# Properties predicted by machine learning for real and hypothetical materials (not first-principles results)

ML-r2SCAN gives the La₂NiPd₄Si₄Zr₃(100) surface (P4/mmm, no. 123) a workfunction of 3.77 eV.
ML-r2SCAN predicts that Fe₈Mo₄Y (I4/mmm, no. 139) has an incompressibility of 161 GPa.